Estimated by a model fitted to DFT

Task: estimate the surrogate r2SCAN+rVV10 result for Fd-3m Si(100) on Cmce Bi2TeO6(010).
Answer: W_sep 3.35 J/m^2